Compound, Space group, System, Functional, Result
BiF3, P-3c1, at 300 K, ML-DFT (r2SCAN), median phonon scattering time for heat-carrying modes 2.40 ps
HgZn2Ca2Te5, #115, -, ML-r2SCAN+rVV10, ρ_calc 5.30 g cm⁻³